Neural-network predictions for materials that may not exist (not calculations):

Q: What does ML-r2SCAN with HSE06 band edges give for TiNi2Ga on AlGaN2(10-10) (remark: this method failed a lab check)?
A: The electron barrier height is 1.61 eV.

Task: estimate the ML-r2SCAN with HSE06 band edges result for TiNi2Ga on SiGe(110) (remark: this method failed a lab check).
Answer: electron barrier height 0.55 eV